Estimated by a model fitted to DFT

According to estimated r²SCAN+rVV10, lithium niobate-structured LiNbO<sub>3</sub>(11−20) covered by Ag(001) (remark: this method failed a lab check: a work of adhesion's change between two substrates) has a work of separation (WoS) of 0.7 J/m².
According to estimated r²SCAN+rVV10, Pnma NiSi(111) on Fm-3m Ni(100) has a work of interfacial separation of 4.8 J/m².
According to estimated r²SCAN+rVV10, P-43m Cu<sub>3</sub>TaSe<sub>4</sub>(100) with a Fm-3m Pt(100) overlayer (remark: this method failed a lab check: work of separation) has a work of interfacial separation of 1.7 J/m².
At the estimated r²SCAN+rVV10 level, P-3m1 BaMg<sub>2</sub>As<sub>2</sub>(0001) with a Fm-3m HfN(100) overlayer (remark: this method failed a lab check: work of separation) shows a work of interfacial separation of 0.97 J/m².
According to estimated r²SCAN+rVV10, R-3m NaErS<sub>2</sub>(0001) with a R-3m Th<sub>3</sub>N<sub>4</sub>(01-15) overlayer has a work of interfacial separation of 0.61 J/m².
At the estimated r²SCAN+rVV10 level, Fm-3m PtIn<sub>2</sub>(111) with a P-3m1 PtTe<sub>2</sub>(0001) overlayer shows a work of interfacial separation of 0.73 J/m².
According to estimated r²SCAN+rVV10, P4/nmm LaOF(100) with an I-42d ZnSnP<sub>2</sub>(110) overlayer has a work of interfacial separation of 1.35 J/m².
At the estimated r²SCAN+rVV10 level, Pm-3m TiTc(110) with a Fm-3m Cu(110) overlayer shows a work of interfacial separation of 3.85 J/m².
At the estimated r²SCAN+rVV10 level, Fm-3m Pd(100) on Cmce Ga(111) shows a work of interfacial separation of 4.18 J/m².
According to estimated r²SCAN+rVV10, P4<sub>1</sub>32 Ta<sub>3</sub>Al<sub>2</sub>C(100) with an I4/mcm W<sub>5</sub>Si<sub>3</sub>(100) overlayer has a work of interfacial separation of 3.64 J/m².
At the estimated r²SCAN+rVV10 level, Fdd2 Y3Ge5(001) on Pnma LaLuO3(001) (remark: this method failed a lab check: work of separation) shows a work of interfacial separation of 1.2 J/m².
At the estimated r²SCAN+rVV10 level, Pnma Ni3B(001) on Fm-3m La(100) shows a work of interfacial separation of 3.75 J/m².